Estimates from a network trained on simulations for known or invented materials (not first-principles results).

We ran ML-r²SCAN on Rb2TeO4 (space group Pnma) and found that its estimated direct band gap deformation potential ∂E_g,dir/∂ln V is -0.90 eV. When BeAg4Ge2S7 (space group Cc, no. 9) is calculated with ML-r²SCAN, the estimated direct band gap deformation potential ∂E_g,dir/∂ln V is -2.45 eV. We ran ML-r²SCAN on Mo2BeBaO8 (space group I-4m2, no. 119) and found that its estimated direct band gap deformation potential ∂E_g,dir/∂ln V is 0.45 eV. When C2H10N2O6As2Zn2 (space group P21/c) is calculated with ML-r2SCAN+rVV10, the estimated direct band gap deformation potential ∂E_g,dir/∂ln V is -0.89 eV. We ran ML-r2SCAN+U on ZrMnBa2O6 (space group Fm-3m, no. 225) and found that its estimated direct band gap deformation potential ∂E_g,dir/∂ln V is -8.20 eV. When NASICON-type RbZr2P3O12 is calculated with ML-r²SCAN, the estimated direct band gap deformation potential ∂E_g,dir/∂ln V is -5.74 eV. When KRaBe2(BO3)2F (space group Cc) is calculated with ML-r²SCAN, the estimated direct band gap deformation potential ∂E_g,dir/∂ln V is -6.24 eV. When V2PtBaO8 (space group P-3, no. 147) is calculated with ML-r²SCAN, the estimated direct band gap deformation potential ∂E_g,dir/∂ln V is -0.63 eV.